| Formula | Space group | Functional | Formation energy [eV/atom] |
|---|---|---|---|
| VTi5O6 | P-6 | ML-r²SCAN+U | -2.6 |
| InRh6Sb4 | P-6m2 | ML-r2SCAN | -0.4 |
| Cr4Si5 | C2 | ML-r2SCAN | -0.1 |
| Ba28Ta7Zn4MoN32 | P-1 | ML-r2SCAN | -1.0 |
| OsTcS2 | R3 | ML-r2SCAN | -0.3 |
| Nb3V6B2S9 | P6_3/mmc | ML-r2SCAN | -1.1 |
| Ta4VN5 | I4/m | ML-r2SCAN | -1.2 |
| Cr3Rh4Ge | I4/mmm | ML-r2SCAN | -0.3 |
| Mn2SiO4 | C2/c | ML-r²SCAN+U | -2.5 |
| Sn2SbTiO6 | P2_1/c | ML-r2SCAN | -1.9 |
| FrCu2TaSe4 | P2_1/m | ML-r2SCAN | -0.9 |
| Ti2RuO | Ibam | ML-r2SCAN | -1.6 |